Surrogate-model predictions

I-42d SiO2(001) covered by P63/mmc InSe(0001) was studied in ML-estimated r2SCAN+rVV10, where its W_sep equals 0.43 J m⁻².
Within ML-estimated r2SCAN+rVV10, P6/mmm TaB2(0001) on Fm-3m NdSb(100) is found to have a W_sep of 2.43 J m⁻².
Within ML-estimated r2SCAN+rVV10, Pm-3m ErMg(111) covered by I4/mcm Mo2B(101) is found to have a W_sep of 3.4 J m⁻².
P-31c Ti6O(10-10) covered by Fm-3m HfC(100) was studied in ML-estimated r2SCAN+rVV10, where its W_sep equals 2.99 J m⁻².